Machine-learning estimates, not calculations

Crystal, Functional, Remark, Work of separation [J/m²]
Fddd TiGe2(111) on Fm-3m NaCl(100), ML-estimated r²SCAN+rVV10, this method failed a lab check: work of separation, 0.27